| compound | symmetry | system | theory | remark | result |
|---|---|---|---|---|---|
| interface between osmium(0001) and matlockite-structured lanthanum oxybromide (001) | - | - | ML-r²SCAN+rVV10 with HSE06 band edges | - | electron injection barrier 1.73 eV |
| AlPt3 | C2/m | - | ML-r²SCAN | - | incompressibility 236 GPa |
| Ba₂BiTaO₆ | C2/m, #12 | - | ML-r²SCAN | without LO-TO splitting | highest phonon wavenumber at q = 0 (without LO–TO splitting) 767 cm^-1 |
| Ba₀.₅Sr₀.₅TiO₃–sodium antimonate heterointerface on a (001) Ba₀.₅Pb₀.₅TiO₃ substrate | - | - | an ML model of a dielectric-dependent hybrid+SOC | this method failed a lab check | conduction band step from Ba₀.₅Sr₀.₅TiO₃ to NaSbO₃ -1.26 eV |
| mercurous molybdate(111) slab | I4/mmm, #139 | from the bulk band edges | ML-HSE06 | - | E_vac − E_VBM 6.65 eV |
| YAlBi2Sb5 | P3m1 | - | ML-r²SCAN | - | estimated band gap 0.00 eV |
| KCO₂N₃ | P2₁/c, #14 | - | ML-r²SCANh | - | total (electronic + ionic) dielectric constant 4.44 |
| LiZn₂GaS₄ | I4̄2m, #121 | - | ML-r²SCAN | - | estimated band gap 3.11 eV |
| NaHgFe(MoO₄)₃ | R3c, #161 | - | ML-r²SCAN+U | - | incompressibility 58 GPa |
| CsKSnF₆ | P312, #149 | - | ML-r²SCAN | - | enthalpy of formation -2.97 eV/atom |
| SrCaSi | Pnma, #62 | - | ML-r²SCAN | - | average electron effective mass 0.31 mₑ |
| R-3m Bi2Te3(0001) on R-3 Y6WO12(10-11), fit 2 | - | - | ML-r²SCAN+rVV10 with HSE06 band edges | - | valence band step from Y₆WO₁₂ to Bi₂Te₃ 2.21 eV |
| Zr₂Ag | I4/mcm, #140 | - | ML-PBEsol | - | enthalpy of formation 0.01 eV/atom |
| Li3Mg5GeSb3 | R3m | (11-20) surface | ML-r²SCAN | - | surface energy γ 0.62 J/m^2 |
| a-TiNbCaLaOx (Ti:Nb:Ca:La = 35:29:23:13) | - | - | ML-r²SCAN with HSE06's shift | a learned potential made the glass; this method failed a lab check | estimated optical gap E_opt from Tauc extrapolation 4.40 eV |
| monolayer GaSe on Hf(0001) | - | - | ML-r²SCAN+rVV10 | - | work of separation without relaxation 4.26 J/m^2 |
| 4H-SiC(0001) contacted by ScNiSi | - | - | ML-r²SCAN with HSE06 band edges | this method failed a lab check | electron injection barrier 1.29 eV |
| Ga₂AsP(001) contacted by dimolybdenum nitride | - | - | ML-r²SCAN with HSE06 band edges | this method failed a lab check | electron injection barrier 1.09 eV |
| NdPt₂Ag₂(201) slab | Cmmm, #65 | - | ML-PBEsol | - | E_vac − E_F 4.10 eV |
| cubic HfPdSn(110)/cubic zinc aluminate (110) | - | - | ML-r²SCAN+rVV10 | this method failed a lab check | separation work 2.20 J/m^2 |
| yttrium heptatantalate | P6̄c2, #188 | - | ML-r²SCANh | - | total (electronic + ionic) dielectric constant 36.1 |
| Sc₂In₂GaNi₂Pt₃ | P4̄m2, #115 | - | ML-r²SCAN | - | intraband plasma frequency 4.77 eV |
| InSbS₃ | Pnma, #62 | N_S, in the growth that favours it most | ML-r²SCAN+rVV10 with HSE06 band edges | further charges may be stable | defect formation enthalpy with the Fermi energy at midgap 2.39 eV |
| Mg in Cu at 700 K | - | - | ML-r²SCAN | - | Gibbs free energy of grain boundary segregation -0.45 eV |